Values estimated by a neural network for materials that may not exist

Formula	Symmetry	Case	Functional	Surface energy [J/m²]
Cu2Zr25Br48 (copper zirconium bromide)	R3m, No. 160	(01-12) facet	ML-r2SCAN+rVV10	0.4